Estimates, from a fitted model

Columns: ML-estimated band gap [eV]; ML-estimated bulk modulus [gigapascals]
Co$_{3}$Ag$_{2}$Se$_{0.32}$S$_{3.68}$: 0.78 78
I-42d EuSiP$_{2}$: 1.22 61
Hf$_{1.31}$Ti$_{0.69}$O$_{4}$: 3.60 180
K2SrCr1.9Al0.1O8: 2.49 40
BaSm$_{0.02}$Ho$_{1.98}$CoO$_{5}$: 2.28 130
TlInSeO: 1.61 40
ErS$_{3}$: 2.13 56
RbGdTi$_{2}$O$_{6}$: 3.35 140